{"compound": "Ag(111) contact to monolayer ZrSe2", "method": "ML-r2SCAN+rVV10", "unrelaxed work of separation W_sep [J/m2]": 0.8}
{"compound": "Pt(111) contact to monolayer BiOI", "method": "ML-r2SCAN+rVV10", "unrelaxed work of separation W_sep [J/m2]": 0.6}
{"compound": "Zn(0001) contact to monolayer ZrNCl", "method": "ML-r2SCAN+rVV10", "unrelaxed work of separation W_sep [J/m2]": 0.3}
{"compound": "Ir(110) contact to monolayer SnSe2", "method": "ML-r2SCAN+rVV10", "unrelaxed work of separation W_sep [J/m2]": 4.9}
{"compound": "TiTe2 contact to monolayer GeSe", "method": "ML-r2SCAN+rVV10", "unrelaxed work of separation W_sep [J/m2]": 0.3}
{"compound": "Fe(100) contact to monolayer GeS", "method": "ML-r2SCAN+rVV10", "unrelaxed work of separation W_sep [J/m2]": 3.6}
{"compound": "monolayer BiOI on TiSe2", "method": "ML-r2SCAN+rVV10", "unrelaxed work of separation W_sep [J/m2]": 0.2}
{"compound": "monolayer MoTe2 on TaC(100)", "method": "ML-r2SCAN+rVV10", "unrelaxed work of separation W_sep [J/m2]": 0.8}
{"compound": "Y(10-10) contact to monolayer PbI2", "method": "ML-r2SCAN+rVV10", "unrelaxed work of separation W_sep [J/m2]": 3.3}
{"compound": "W(110) contact to monolayer SnSe", "method": "ML-r2SCAN+rVV10", "unrelaxed work of separation W_sep [J/m2]": 3.8}
{"compound": "Pd(110) contact to monolayer Bi2Se3", "method": "ML-r2SCAN+rVV10", "unrelaxed work of separation W_sep [J/m2]": 2.3}
{"compound": "monolayer HfSe2 on Sn(100)", "method": "ML-r2SCAN+rVV10", "unrelaxed work of separation W_sep [J/m2]": 0.4}
{"compound": "monolayer ZrS3 on Cu(100)", "method": "ML-r2SCAN+rVV10", "unrelaxed work of separation W_sep [J/m2]": 2.1}
{"compound": "monolayer SnS on Mg(10-10)", "method": "ML-r2SCAN+rVV10", "unrelaxed work of separation W_sep [J/m2]": 0.7}
{"compound": "CoSi2(110) contact to monolayer ZrNCl", "method": "ML-r2SCAN+rVV10", "unrelaxed work of separation W_sep [J/m2]": 0.3}
{"compound": "Y(10-10) contact to monolayer BiOI", "method": "ML-r2SCAN+rVV10", "unrelaxed work of separation W_sep [J/m2]": 1.3}